Estimated by a model fitted to DFT

Compound; Method; Remark; Ideal work of separation [J/m²]
film of rhombohedral CaPdF6 (01-12) on cubic AlAs (110); ML-predicted r²SCAN+rVV10; -; 2.06
film of tetragonal TiSb2 (110) on tetragonal V3B2 (100); ML-predicted r²SCAN+rVV10; -; 3.23
P4/mmm FeNi(001) on Pm-3m TmMg(110); ML-predicted r²SCAN+rVV10; -; 3.1
Co (0001) coating on Sr-terminated SrHfO3 (010); ML-predicted r²SCAN+rVV10; this method failed a lab check: a work of adhesion's change between two substrates; 1.27
film of cubic TiPtGe (110) on cubic BaSnO3 (100); ML-predicted r²SCAN+rVV10; -; 2.66
Li (110) coating on LaScO3 (100); ML-predicted r²SCAN+rVV10; this method failed a lab check: a work of adhesion's change between two substrates; 1.19
film of tetragonal TaTe4 (100) on hexagonal TiSe (10-10); ML-predicted r²SCAN+rVV10; -; 1.01
V (110) coating on YAlO3 (100); ML-predicted r²SCAN+rVV10; this method failed a lab check: a work of adhesion's change between two substrates; 2.33
film of orthorhombic SrSn (111) on cubic SrTe (100); ML-predicted r²SCAN+rVV10; this method failed a lab check: work of separation; 0.45
P4/nmm LaOF(001) on P63mc CdS(10-10); ML-predicted r²SCAN+rVV10; -; 0.71
film of trigonal Ag2BaS2 (10-11) on trigonal CaMg2As2 (10-11); ML-predicted r²SCAN+rVV10; -; 1.16
film of cubic Nb3Sn (110) on cubic MgSc2S4 (110); ML-predicted r²SCAN+rVV10; this method failed a lab check: work of separation; 2.17